Surrogate-model predictions

{"compound": "gallium arsenide (GaAs)", "space_group": "F-43m", "system": "Cd hopping between interstitial positions, zinc-blende, q=+2", "method": "surrogate r2SCAN", "migration barrier [eV]": 0.55}